Machine-learning estimates, not calculations

formula & space group & system & functional & binding energy (positive if they attract) (between neutral defects) [eV] \\
\hline
4H-silicon carbide & P63mc & Zn_Si–S_C center & ML-predicted DFT-HSE06 & 6.61 \\